Estimated by a model fitted to DFT

Calculations on a Mg–B defect pair (Mg(Hf)–B(Hf)) in HfZrO4 in Pc, #7 (an ordered alloy) with ML-estimated HSE06 yield an Eb (B(Hf) (q = 0) + Mg(Hf) (q = 0) ⇌ (B(Hf)-Mg(Hf)) (q = 0), isolated defects minus complex) of 1.63 eV.
Calculations on a Sn–Mg defect pair (Sn(Al)–Mg(Al)) in wurtzite AlN in P6_3mc, #186 with estimated HSE06 yield an Eb (Mg(Al) (q = -1) + Sn(Al) (q = -1) ⇌ (Mg(Al)-Sn(Al)) (q = -2), isolated defects minus complex) of -0.32 eV.
With estimated HSE06, we obtain for a Fe–C defect pair (Fe(In)–C(P)) in zinc-blende InP an Eb (neutral pair from neutral constituents, isolated defects minus complex) of 0.22 eV.
With ML-HSE06, we obtain for Ti on In's site next to W on Zn's site in InGaZnO4 in P2/m (an ordered alloy) an Eb (Fermi energy at mid-gap, isolated defects minus complex) of -0.81 eV.